crystal	space group	functional	A^U
orthorhombic potassium cadmium trifluoride (KCdF₃)	Pnma	ML-r2SCAN meta-GGA	0.261
Ti3Rh2Ni	P4/mmm	ML-r2SCAN meta-GGA	0.55
tetragonal ZrClPt₂	P4/mmm	ML-r2SCAN meta-GGA	4.1
triclinic Sr₃CaMgInGa	P1	ML-r2SCAN meta-GGA	0.63
KHg(SCO)3	Pca21	ML-r2SCAN meta-GGA	1.00
tetragonal Sr₉HfIn₁₅Cu₂Ge	I4̄2m	ML-r2SCAN meta-GGA	0.277
tetragonal NdFe₄Ga₄	P4₂/n	ML-r2SCAN meta-GGA	0.67
BaCd4SnBr12	P-1	ML-r2SCAN+rVV10	1.33